Properties predicted by machine learning for materials that may not exist (not calculations)

ML-HSE06 run on (-111) C18H12CuKN2O2 surface (space group P-1, triclinic), from the bulk band edges finished: E_vac − E_VBM = 4.9 eV
ML-HSE06 run on (150) Fr2S3 surface (space group Cmc2_1, orthorhombic), from the bulk band edges finished: E_vac − E_VBM = 3.9 eV
ML-HSE06 run on (110) In2Al2AsP2N surface (space group I-42d, tetragonal), from the bulk band edges finished: E_vac − E_VBM = 5.5 eV
ML-HSE06 run on GeNbO4 (space group C2/m), (10-1) surface, from the bulk band edges finished: E_vac − E_VBM = 6.1 eV
ML-r2SCAN run on (40-1) Sn2Be2AsN3 surface (space group C2, monoclinic), from the bulk band edges finished: E_vac − E_VBM = 5.2 eV
ML-HSE06 run on (011) ZnAl2F12 surface (space group P-1, triclinic), from the bulk band edges finished: E_vac − E_VBM = 11.8 eV
ML-r2SCAN run on (110) MgCs2F4 surface (space group I4/mmm, tetragonal), from the bulk band edges finished: E_vac − E_VBM = 7.6 eV
ML-r2SCAN run on (010) Y5KS8 surface (space group C2/m, monoclinic), from the bulk band edges finished: E_vac − E_VBM = 5.4 eV
ML-r2SCAN+rVV10 run on (10-10) SnAsS3 surface (space group R-3, rhombohedral), from the bulk band edges finished: E_vac − E_VBM = 5.2 eV
ML-r2SCAN run on CaZnP2O7 (space group P-1), (001) surface, from the bulk band edges finished: E_vac − E_VBM = 8.1 eV
ML-r2SCAN+rVV10 run on (111) SrOHBr surface (space group Pnma, orthorhombic), from the bulk band edges finished: E_vac − E_VBM = 6.6 eV
ML-r2SCAN run on Tb3BeCrS7 (space group P63), (10-10) surface, from the bulk band edges (remark: 4f levels left out) finished: E_vac − E_VBM = 4.7 eV